{"formula": "amorphous 80CaO–20GeO2 (mol%)", "xc": "ML-r2SCAN+rVV10", "remark": "a learned potential made the glass", "ΔEf [eV per atom]": -2.83}
{"formula": "amorphous 39.7Al2O3–38.2GeO2–13B2O3–9.2TiO2 (mol%)", "xc": "ML-r2SCAN+rVV10", "remark": "a learned potential made the glass", "ΔEf [eV per atom]": -2.67}
{"formula": "amorphous Al45La39B16 oxynitride with 42% N", "xc": "ML-r2SCAN+rVV10", "remark": "a learned potential made the glass", "ΔEf [eV per atom]": -2.50}
{"formula": "a-H38Mg31Zr10Si21 (2.492 g/cc)", "xc": "ML-r2SCAN+rVV10", "remark": "a learned potential made the glass", "ΔEf [eV per atom]": -0.06}